{"compound": "Ge/ZnS0.25Se0.625Te0.125 heterojunction, (001) orientation, at the in-plane lattice constant of GaAs", "method": "ML-HSE06 with spin–orbit coupling", "remark": "this method failed a lab check", "conduction band offset ΔEc (positive if lower in Ge) [eV]": 0.10}